Formula & Space group & Method & Result \\
\hline
CrTaMoO6 & C2/c & ML-r2SCAN+U & hole mass 2.75 m_e \\
Rb$_2$ZnSnS$_4$ (rubidium zinc tin sulfide) & No. 82 & ML-DFT (r2SCAN) & hole mass 1.36 m_e \\
Ag(PH$_3$)CP & No. 57 & ML-r2SCAN+rVV10 & hole mass 0.70 m_e \\
CaZnF$_4$ (calcium zinc fluoride) & No. 14 & ML-DFT (r2SCAN) & hole mass 4.8 m_e \\
Ba7SrPo7Se & C2 & ML-r2SCAN+rVV10 & hole mass 0.74 m_e \\
NaCd$_2$GaO$_4$ (sodium cadmium gallium oxide) & No. 31 & ML-r2SCAN+rVV10, averaged at 300 K & mean hole mass 2.41 mₑ \\
BaTa$_2$Se$_6$ (barium tantalum selenide) & No. 162 & ML-r2SCAN+rVV10 & hole mass 0.61 m_e \\
Ca2CrO4Cl & Pbcm & ML-r2SCAN+U & hole mass 14.8 m_e \\
Sn$_3$(PO$_4$)F$_3$ & No. 146 & ML-DFT (r2SCAN) & hole mass 4.2 m_e \\
Ba2CaTa2Si4O14 & P1 & ML-r2SCAN+U & hole mass 4.0 m_e \\
Ag$_2$CuTbF$_7$ (silver copper terbium fluoride) & No. 15 & ML-r2SCAN+U & hole mass 16.1 m_e \\
Y$_{12}$Ta$_2$WTcO$_{28}$ & No. 3 & ML-DFT (r2SCAN) & hole mass 22.0 m_e \\